Machine-learning estimates, not calculations

compound	method	remark	result
tetragonal PbTiO3(100)/BaMg2Bi2(0001) interface	estimated r2SCAN+rVV10	-	work of separation (WoS) 1.34 J/m2
TaO2(110)/HfSi2(010) interface	estimated r2SCAN+rVV10	-	work of separation (WoS) 2.27 J/m2
HfB2(0001)/LaInO3(100) interface	estimated r2SCAN+rVV10	this method failed a lab check: work of separation	work of separation (WoS) 3.78 J/m2
FeRh(100)/LaAsTe(101) interface	estimated r2SCAN+rVV10	this method failed a lab check: work of separation	work of separation (WoS) 2 J/m2
TaN(11-20) (P-6m2)/AlP(111)A interface	estimated r2SCAN+rVV10	this method failed a lab check: work of separation	work of separation (WoS) 2.22 J/m2
Mg(10-10)/AgGaSe2(103) interface	estimated r2SCAN+rVV10	this method failed a lab check: work of separation	work of separation (WoS) 1.22 J/m2
Tl(0001)/YAlO3(010) (orthorhombic perovskite structure) interface	estimated r2SCAN+rVV10	this method failed a lab check: a work of adhesion's change between two substrates	interfacial cleavage energy 1.11 J/m2
NiSb(10-10)/VIr3(100) interface	estimated r2SCAN+rVV10	-	work of separation (WoS) 3.22 J/m2
MgSe2(110)/CdZnTe2(112) [zincblende (110)] interface	estimated r2SCAN+rVV10	-	work of separation (WoS) 0.79 J/m2
NiGe(001)/Pt2Ge(10-10) interface	estimated r2SCAN+rVV10	-	work of separation (WoS) 2.81 J/m2
Pm-3m TiRu(111) on P212121 BaGeO3(001)	estimated r2SCAN+rVV10	this method failed a lab check: work of separation	work of separation (WoS) 1.33 J/m2
GdSb(100)/B6P(10-11) interface	estimated r2SCAN+rVV10	this method failed a lab check: work of separation	work of separation (WoS) 2.28 J/m2
TbHg(110)/V6C5(0001) interface	estimated r2SCAN+rVV10	-	work of separation (WoS) 3.38 J/m2
Au(110)/FePt(101) interface	estimated r2SCAN+rVV10	-	work of separation (WoS) 2.57 J/m2
Fd-3m LiZn(110) on Pm-3m YPd3(100)	estimated r2SCAN+rVV10	-	work of separation (WoS) 3.18 J/m2
TiAl(101)/NaCl(110) (rock salt structure) interface	estimated r2SCAN+rVV10	this method failed a lab check: a work of adhesion's change between two substrates	interfacial cleavage energy 0.58 J/m2
ZrMo2(111)/CaI2(0001) interface	estimated r2SCAN+rVV10	this method failed a lab check: work of separation	work of separation (WoS) 0.49 J/m2
TeO3(01-12)/ScAlN2(010) [wurtzite (10-10)] interface	estimated r2SCAN+rVV10	-	work of separation (WoS) 3.33 J/m2
Cu(111)/LaPO4(010) (monazite structure) interface	estimated r2SCAN+rVV10	this method failed a lab check: a work of adhesion's change between two substrates	interfacial cleavage energy 0.58 J/m2
Pm-3m PdCu3(110) on R-3c InF3(0001)	estimated r2SCAN+rVV10	this method failed a lab check: work of separation	work of separation (WoS) 0.89 J/m2
TiN(001)/W2B(101) (CuAl2 structure) interface	estimated r2SCAN+rVV10	this method has passed no lab check, and failed one on pairs that react	interfacial cleavage energy 2.73 J/m2
FeRh(100)/NbAs(001) interface	estimated r2SCAN+rVV10	-	work of separation (WoS) 4.39 J/m2
Pmmn Cu3Al(100) on P63/mmc Hf2S(0001)	estimated r2SCAN+rVV10	-	work of separation (WoS) 3.7 J/m2
Pt2Si(101)/Ti3Se4(10-10) interface	estimated r2SCAN+rVV10	-	work of separation (WoS) 1.7 J/m2
Fm-3m CrN(100) on P4/nmm ThOSe(001)	estimated r2SCAN+rVV10	-	work of separation (WoS) 0.67 J/m2
Ti2GaC(10-10)/Mo(100) interface	estimated r2SCAN+rVV10	-	work of separation (WoS) 2.85 J/m2
PdCoO2(01-12)/LaRh(010) interface	estimated r2SCAN+rVV10	-	work of separation (WoS) 2.33 J/m2
MnIr(110)/YSF(0001) interface	estimated r2SCAN+rVV10	this method failed a lab check: work of separation	work of separation (WoS) 1.13 J/m2
Ta2N(10-10)/Ca2Al2O5(010) interface	estimated r2SCAN+rVV10	this method failed a lab check: work of separation	work of separation (WoS) 2.28 J/m2
K(110) on Ti5Si3(10−10) (Mn5Si3 structure)	estimated r2SCAN+rVV10	this method has passed no lab check, and failed one on pairs that react	interfacial cleavage energy 1.13 J/m2
hexagonal NbN(10-10)/PtAl(111) interface	estimated r2SCAN+rVV10	-	work of separation (WoS) 1.73 J/m2
Ti3AlC(100)/V(100) interface	estimated r2SCAN+rVV10	-	work of separation (WoS) 4.97 J/m2